Estimates, from a fitted model

# ML-estimated elastic stiffness constant C44 [GPa]; ML-estimated Young's modulus [GPa]; ML-estimated volume per atom V₀ [Å³ per atom]
Hf₀.₉Y₀.₁O₁.₉₀₉: 74 239 11.6
Cu0.1Au0.9 (space group Fm-3m): 45.8 84 16.5
Zn₀.₇₄Fe₀.₁₈Mg₀.₀₇₅₂Ca₀.₀₀₄₈Al₂O₄: 142 265 9.6
Na₂Al₂InAgTe₆: 9.4 30.0 31
Nb₀.₈Mo₀.₂: 30.0 120 17.4
Li₃Ca₃Tl₂F₁₁: 23.5 60 14.0
Fe₀.₂Cr₀.₈: 115 278 12.0
PN: 29.8 138 13.0
Pd₀.₀₃Ge₀.₉₇: 41.7 98 21
Fe₀.₀₅Mn₂.₉₅Si₃Al₂O₁₂: 98 235 9.7
Nb0.68Mo0.32: 40.6 160 17.1
Zn₀.₀₅Be₁.₉₅Fe: 106 247 8.9
Hf₀.₈₄Y₀.₁₆O₁.₉₀₉: 72 238 11.9
Ti₂Se₅: 22.9 58 21
SrRb₂MnP₂O₈: 28.4 75 14.7
Ca₂Ce₃Si₄: 39.5 93 25
Mn2.24Sn1.76: 51 116 17.7
HoFe₂N₂Ge: 71 197 12.6
Ca₂GdH₃Se₃O₁₁: 27.5 63 13.2
V₀.₇Ta₀.₃Co₄: 137 257 11.5
ZnPd3: 82 140 14.5
BaKF₃: 15.2 49.2 20
VCoO4: 63 145 11.3
Ti₂Hg₃Te₇: 14.1 37.9 30